These calculated values have been blurred a little, so none is exact.

In the approximate HSE06 description of a Li_Ga-Mg_Ga pair in GaN, the (2-/3-) triple acceptor level above the valence band is 2.17 eV.
The approximate HSE06 with spin–orbit coupling data give the valence band offset (Al0.9375Ga0.0625Sb relative to InAs0.875P0.125) for the Al0.9375Ga0.0625Sb/InAs0.875P0.125 heterojunction, strained to InAs (110) as 0.3 eV.
For silica with a Mo3Ta overlayer (remark: a learned potential made the glass), approximate r²SCAN gives the work of adhesion Wad for rigid separation as 1.45 J/m².
What does approximate PBE0 give for the binding energy ((F_O-W_In)³⁺ from F_O¹⁺ + W_In²⁺, positive if bound) of a F_O-W_In pair in monoclinic InGaZnO4 (P2/m, No. 10, chemically ordered alloy)? about -1.16 eV.
Here the diffusion activation energy Q for Vac_Ti-mediated Pt_Ti diffusion in hexagonal Ti (P63/mmc, No. 194, hcp) is given by approximate r²SCAN as about 3.00 eV.
Estimated (1+/1-) transition level above the valence band for a vacancy of O next to interstitial H in α-quartz GeO2 (P3121) (approximate HSE06): about 5.0 eV.
Property: ΔE (interstitial in In0.5Al0.5As interior minus main interface site); system: Cl_i at the In0.5Al0.5As/InP(001) heterointerface (1.43·10¹⁴ at./cm²) (remark: a nearly equal site gives another shift); approximate HSE06 value: -0.08 eV.
Approximate r2SCAN+rVV10 with HSE06 band edges valence band offset (HfSeS relative to SnSe2) for tin diselenide/HfSeS bilayer (remark: this method failed a lab check: barrier for holes): 0.37 eV.
The conduction band offset (Zn0.875Cd0.125S0.1875Se0.8125 relative to ZnSe) for ZnSe/Zn0.875Cd0.125S0.1875Se0.8125 on ZnSe(001), according to approximate HSE06 with spin–orbit coupling, is -0.05 eV.
In approximate r2SCAN+rVV10 with HSE06 band edges, the hole Schottky barrier associated with 1L bismuth oxychloride on a copper(100) electrode (remark: this method failed a lab check: a barrier's change between two contacts, against spectra) is about 4.10 eV.
